Within ML-r2SCAN+U and HSE06, CsYCu2OI4 [#51] is found to have a static dielectric constant of 8.

Pb2(HF2)(TaF6)F2 [#2] was studied in ML-r2SCAN and r2SCAN+rVV10, where its static dielectric constant equals 15.